Estimated by a model fitted to DFT

crystal; case; functional; migration barrier [eV]
gallium antimonide; Ta_{i} diffusion, doubly positive; surrogate hybrid DFT (HSE06); 1.67
zinc selenide; In_{i} diffusion, singly positive; estimated DFT (r2SCAN); 0.94
tetragonal zirconia; C_{i} diffusion, net charge +4; surrogate hybrid DFT (HSE06); 1.48